Estimates, from a fitted model

For each compound: ML-estimated melting point [K]; ML-estimated shear modulus [GPa]; ML-estimated thermal conductivity [W/(cm K)]; ML-estimated thermal expansion coefficient [×10⁻⁶ K⁻¹]
LuMn2 (Fd-3m) 1583 54 0.061 14.4
Cd0.06Ti0.94Rh2 1806 86 0.159 10.2
TaSi 2389 113 0.253 8.6
W3Ge 2570 148 0.328 6.0
FeNi2 1661 80 1.31 12.0
LuBr3 1227 9.2 0.0148 22.3
AlAgO4 1039 49.1 0.086 11.3
CuY2Se3I 1510 21.1 0.0116 12.9
Cl5RbTe 611 5.9 0.00472 37.8
Mn3P7 1425 130 0.136 9.2
Mg2GeS4 1392 29.9 0.0212 11.7
HoCrBi6O12 1368 37.3 0.0096 11.9
Cs2ZrOs2Se3S4 1238 14.3 0.0105 19.1
Sn7Os3 1574 42.7 0.117 10.4
CeSn 1753 30.5 0.052 14.0
GaS3 853 15.2 0.0312 14.7
CsGa3Te5 1032 11.0 0.0094 19.7
Cs2KGa3H12 499 6.0 0.0162 34.7
CaAl2Ge2O8 1789 35.2 0.0295 4.8
Ca3BiSb 1593 22.4 0.0130 16.8
Na3ErFe2F10 1104 26.9 0.0151 20.2
Rb2PtO3 1164 20.5 0.0225 20.7
YbSBr 1435 16.6 0.0206 17.4
PrFeS3 1485 35.4 0.0149 13.8